Neural-network predictions for possibly hypothetical materials (not first-principles results):

crystal & method & remark & Young's modulus [GPa] \\
\hline
a-Ta18.5Te11.8O69.7 & ML-r2SCAN+rVV10 & a learned potential made the glass & 71 \\